Estimated by a model fitted to DFT

[estimated r2SCAN] CSi (F-43m), vacancy-mediated potassium diffusion on the carbon sublattice, 3C, charge state +1: migration barrier = 4.48 eV
[ML-predicted HSE06] monoclinic HfO2 (P21/c), Y on Hf's site next to a vacancy of Hf: binding energy ((Y_Hf-V_Hf)^-1 from Y_Hf^-1 + V_Hf^0, > 0 is attractive) = 0.32 eV
[surrogate HSE06] c-BN, complex of a sodium substitutional on boron and a scandium substitutional on boron (Na_B–Sc_B): binding energy ((Na_B-Sc_B)^+1 from Na_B^+1 + Sc_B^0, > 0 is attractive) = 1.01 eV
[ML-r2SCAN] HfO4Si (I4_1/amd), migration of the germanium interstitial, zircon-type, charge state +2: migration barrier = 0.64 eV
[ML-predicted HSE06] sapphire (Al2O3), complex of a strontium substitutional on aluminum and a titanium substitutional on aluminum (Sr_Al–Ti_Al): binding energy (neutral pair from neutral constituents, > 0 is attractive) = 3.74 eV
[ML-predicted HSE06] alpha-quartz O2Si, complex of a strontium substitutional on silicon and a silicon-site vacancy (Sr_Si–V_Si): binding energy ((Sr_Si-V_Si)^-2 from Sr_Si^-2 + V_Si^0, > 0 is attractive) = 3.59 eV
[surrogate HSE06] diamond cubic Si, complex of iron in an interstitial position and nickel in an interstitial position (Fe_i–Ni_i) (remark: shallow levels aren't counted): (+1/0) charge transition level above the VBM = 0.74 eV
[ML-HSE06] wurtzite AlN (P63mc), Te on N's site next to interstitial H: binding energy (Fermi energy at mid-gap, > 0 is attractive) = 0.21 eV